# Neural-network predictions for materials that may not exist (not simulated directly)

ML-r²SCAN shifted to the HSE06 gap run on Tm3ScGa4O12 (space group #1) finished: birefringence at 589 nm = 0.032
ML-r²SCAN+rVV10 shifted to the HSE06 gap run on CsRuP2O2Se5 (space group #1) finished: birefringence at 589 nm = 0.65
ML-r²SCAN shifted to the HSE06 gap run on Ta4AlGa3O16 (space group #88) finished: birefringence at 589 nm = 0.057
ML-r²SCAN+U shifted to the HSE06 gap run on Li2NiZrO4 (space group #7) finished: birefringence at 589 nm = 0.055
ML-r²SCAN+U shifted to the HSE06 gap run on CaGeGaO5 (space group #15) finished: birefringence at 589 nm = 0.217
ML-r²SCAN shifted to the HSE06 gap run on LiBaGaAs2 (space group #12) finished: birefringence at 589 nm = 0.42
ML-r²SCAN shifted to the HSE06 gap run on BaPtO3 (space group #63) finished: birefringence at 589 nm = 0.30
ML-r²SCAN+U shifted to the HSE06 gap run on Pr2NiHfO6 (space group #14) finished: birefringence at 589 nm = 0.037
ML-r²SCAN+rVV10 shifted to the HSE06 gap run on Cs3Rb2TlCl6 (space group P-1) finished: birefringence at 589 nm = 0.0043
ML-r²SCAN+rVV10 shifted to the HSE06 gap run on P6H16N2O6 (space group #4) finished: birefringence at 589 nm = 0.035
ML-r²SCAN shifted to the HSE06 gap run on BaYAl3O7 (space group Cmm2) finished: birefringence at 589 nm = 0.0198
ML-r²SCAN+rVV10 shifted to the HSE06 gap run on C9H11NaF2O4 (space group #4) finished: birefringence at 589 nm = 0.091
ML-r²SCAN+rVV10 shifted to the HSE06 gap run on BaCaMgSb2 (space group Cmc21) finished: birefringence at 589 nm = 0.197
ML-r²SCAN shifted to the HSE06 gap run on Cu2MgO3 (space group Pmmn) finished: birefringence at 589 nm = 0.94
ML-r²SCAN shifted to the HSE06 gap run on SrCdF4 (space group #36) finished: birefringence at 589 nm = 0.0137
ML-r²SCAN+rVV10 shifted to the HSE06 gap run on C18H22Br4Hg2Se2 (space group #2) finished: birefringence at 589 nm = 0.27